Surrogate-model predictions for real and hypothetical materials (not first-principles results).

We ran ML-r2SCAN meta-GGA on monoclinic K$_2$Mg$_3$O$_4$ in Pm, No. 6 and found that its electronic permittivity by r2SCAN is 2.79. When BaCa3C8O16 in Pc is calculated with ML-HSE06 hybrid DFT, the electronic permittivity is 2.44. When ZnGaAsS in R3m is calculated with ML-r2SCAN meta-GGA, the electronic permittivity is 7.90. We ran ML-HSE06, on the structure from r²SCAN+D4 on triclinic As$_2$PdSe$_5$ in P$\bar{1}$, No. 2 and found that its electronic permittivity in HSE06 is 8.6. We ran ML-PBEsol+U, on the structure from r²SCAN+U on orthorhombic Nb$_2$VO$_4$ in Pnnm, No. 58 and found that its electronic permittivity is 11.0. When Be2InGa2HSe7 in P-1 is calculated with ML-r2SCAN meta-GGA, the electronic permittivity by r2SCAN is 6.25. We ran ML-r2SCAN meta-GGA on monoclinic Pr$_3$Si$_2$Se$_8$Cl in C2/c, No. 15 and found that its electronic permittivity is 6.56. We ran ML-r²SCANh on mullite-type Bi$_2$Al$_4$O$_9$ and found that its electronic permittivity is 3.84.